Estimates, from a fitted model

Key facts about KRuFeI<sub>6</sub>
• ML-estimated refractive index: 2.26
Key facts about Tl<sub>2</sub>Cr<sub>3</sub>Mg<sub>2</sub>O<sub>12</sub> (P2<sub>1</sub>3)
• ML-estimated refractive index: 2.15
Key facts about Mn<sub>0.9016</sub>Fe<sub>0.0784</sub>Zn<sub>0.01</sub>Sn<sub>0.97</sub>Sc<sub>0.04</sub>B<sub>2</sub>O<sub>6</sub> (R-3)
• ML-estimated refractive index: 1.85
Key facts about NaAlGeO4
• ML-estimated refractive index: 1.58